Neural-network predictions (not first-principles results):

[ML-r²SCAN] monoclinic C22H16O2 in Pc, at 300 K: lattice thermal conductivity (c) = 2.0 W/(m K)
[ML-r2SCAN+U] monoclinic FeTi3NbO8 in C2: elastic constant (C44) = 66 GPa
[ML-r²SCAN] tetragonal TcIrZn in P4mm: reflectance (450 nm) = 62 %
[ML-r²SCAN] rhombohedral Sr2PbAl2O3 in R32, at 300 K: lattice thermal conductivity in 100 nm grains = 1.6 W/(m K)
[ML-r2SCAN+U] ZrVO4 in P2/c: highest longitudinal phonon frequency at gamma = 824 cm-1
[ML-r²SCAN] trigonal CaGeV2O8 in P-3: electron mass (in the ab plane) = 4 m_e
[ML-r²SCAN] tetragonal Mg2Ni2VZn5 in P4/mbm: sunlight absorbed by an opaque piece = 36 %
[ML-r²SCAN] Li2Pt in P6/mmm, (10-11) surface: tensile surface stress averaged over directions = 0.9 N/m
[ML-r²SCAN] tetragonal Ti4Zn5 in P4/mbm: Poisson ratio = 0.28
[ML-r2SCAN+rVV10] orthorhombic K3CoSe3 in Cmce: largest atomic moment = 2.4 μB
[ML-r2SCAN + SOC] monoclinic ordered Rb1.5Li0.5CeSe3 in C2/m: conduction spin splitting coefficient α = 0.000 eV Å
[ML-r2SCAN+rVV10] triclinic Ag5PSe4 in P1: elastic constant (C13) = 31 GPa
[ML-r2SCAN and r2SCAN+rVV10] monoclinic CaIn2AgAs3 in Cm: birefringence = 0.21
[ML-r²SCAN] VS5Co4 in P4/mmm: elastic constant (C13) = 33 GPa
[ML-r2SCAN+rVV10 shifted to the HSE06 gap] monoclinic K4CeS4 in C2/m: predicted onset above band gap = 0.19 eV
[ML-r²SCAN] orthorhombic MnNi12Pt5RhAu5 in C222: absorption of a small sphere in water (700 to 1350 nm) = 3.8 μm²/μm³